Estimates for ideal, clean interfaces

ML-r2SCAN+rVV10 gives Pnma PdSi(011) on P6/mmm TaB2(10-12) a W$_{sep}$ of 3 J/m2.
ML-r2SCAN+rVV10 predicts that R-3m As(0001) on Pm-3n V3Ge(111) has a W$_{sep}$ of 3.16 J/m2.
ML-r2SCAN+rVV10 gives a Ba$_3$SnO (110)/tantalum (110) junction a W$_{sep}$ of 1.4 J/m2.
ML-r2SCAN+rVV10 gives a ditungsten boride (101)/tetragonal germanium dioxide (100) junction (remark: this method failed a lab check: work of separation) a W$_{sep}$ of 2.53 J/m2.
ML-r2SCAN+rVV10 predicts that Fm-3m ScS(100) on Fm-3m Ca(110) has a W$_{sep}$ of 0.76 J/m2.
ML-r2SCAN+rVV10 gives Pa-3 PdAs2(100) on P63/mmc NiSb(10-11) a W$_{sep}$ of 1.97 J/m2.
ML-r2SCAN+rVV10 gives P4/nmm HfSiS(001) on I4/mcm Hf2Si(101) a W$_{sep}$ of 1.34 J/m2.
ML-r2SCAN+rVV10 gives an YGa$_2$ (10$\bar{1}$1)/indium nitride (11$\bar{2}$0) junction (remark: this method failed a lab check: work of separation) a W$_{sep}$ of 1.87 J/m2.
ML-r2SCAN+rVV10 gives Al$_3$Sc (111) bonded to baryte-structured barium sulfate (100) (remark: this method failed a lab check: a work of adhesion's change between two substrates) a W$_{sep}$ of 0.69 J/m2.
ML-r2SCAN+rVV10 gives a Ru$_5$Si$_3$ (110)/silicon (100) junction (remark: this method failed a lab check: work of separation) a W$_{sep}$ of 4.09 J/m2.
ML-r2SCAN+rVV10 gives a Si$_3$Ge (112) [diamond structure (110)]/cubic lead titanate (110) junction a W$_{sep}$ of 2.16 J/m2.
ML-r2SCAN+rVV10 gives a Ba$_2$ZnN$_2$ (001)/SnF$_3$ (100) junction a W$_{sep}$ of 1.55 J/m2.